Estimates for ideal, clean interfaces

We ran estimated r2SCAN+rVV10 on P-3m1 MgBe2N2(10-11) grown on Cmcm KCuO2(010) and found that its work of separation is 0.78 J/m².